formula  symmetry  case  functional  remark  result
ordered W₀.₅Mo₀.₅TeSe  P6̄m2, hexagonal  Brᵢ, at the allowed chemical potentials that minimize its formation energy  ML-r²SCAN+rVV10 with HSE06 band edges  further charges may be stable  defect formation enthalpy with the Fermi energy at midgap 3.64 eV
YN/GaSb  -  -  ML-r²SCAN with hybrid band edges  a learned potential made the glass; this method failed a lab check  ΔE_c (YN minus GaSb) 0.60 eV
Mg₆Hf₂Ca₂Cs₂O₁₃  P2₁/c, monoclinic  -  ML-r2SCAN  -  modulus of rigidity (G) 53 GPa
LaSrO  P4/nmm, tetragonal  -  ML-PBEsol  -  modulus of rigidity (G) 14.1 GPa